Estimates for ideal, clean interfaces

formula	method	remark	work of separation [J/m²]
tetragonal MnIr(112)/tetragonal Pt3Ge(101) interface	ML-r2SCAN+rVV10	-	3.87
Pnma Ca2Ge(100) on I-42d AgInTe2(001)	ML-r2SCAN+rVV10	-	1.78
orthorhombic PtGe2(101)/tetragonal WSi2(101) interface	ML-r2SCAN+rVV10	-	2.65
P-6m2 ZrTe(11-20) on I-42m Ag2BaGeS4(100)	ML-r2SCAN+rVV10	this method failed a lab check: work of separation	0.91